# A fitted model's guesses for known or invented materials (not calculations)

Task: estimate the ML-HSE06+D3 result for ordered MnTe$_{0.5}$S$_{0.5}$ (space group R3m, no. 160).
Answer: predicted minimum direct band gap 2.15 eV